ML estimates

Crystal & Space group & Theory & ΔH$_f$ [eV/atom] \\
\hline
MnMgTl$_2$O$_6$ & R3m & ML-r²SCAN+U & -1.54 \\